A fitted model's guesses for materials that may not exist (not simulated directly)

1. SnGeO2(010) slab in Pmc21, #26, from the bulk band edges: ML-HSE06 E_vac − E_VBM 5.01 eV
2. FeSn2F11 in Ibam, (101) surface, from the bulk band edges: ML-r²SCAN+U E_vac − E_VBM 10.78 eV
3. Sm2GeS4(100) slab in C2/m, #12, from the bulk band edges: ML-r2SCAN (remark: 4f levels left out) E_vac − E_VBM 5.22 eV
4. Sc2O3 in C2/m, (100) surface, from the bulk band edges: ML-HSE06 E_vac − E_VBM 7.73 eV
5. Cd3MgS4(100) slab in P-43m, #215, from the bulk band edges: ML-HSE06 E_vac − E_VBM 6.37 eV
6. MoScBiO6(0001) slab in P-31c, #163, from the bulk band edges: ML-r2SCAN E_vac − E_VBM 4.96 eV
7. ZrCdTlF7(112) slab in Cmcm, #63, from the bulk band edges: ML-HSE06 E_vac − E_VBM 9.04 eV
8. TeSeO3(010) slab in P-1, #2, from the bulk band edges: ML-r²SCAN+rVV10 E_vac − E_VBM 6.39 eV
9. WBi4Si5O18(010) slab in Pm, #6, from the bulk band edges: ML-HSE06 E_vac − E_VBM 5.54 eV
10. MgCu2SiTe4(110) slab in I-42m, #121, from the bulk band edges: ML-r²SCAN+rVV10 E_vac − E_VBM 5.30 eV
11. ReBaAsO7(101) slab in P21, #4, from the bulk band edges: ML-HSE06 E_vac − E_VBM 8.53 eV
12. NiAlSbO6(110) slab in P42nm, #102, from the bulk band edges: ML-r²SCAN+U E_vac − E_VBM 7.82 eV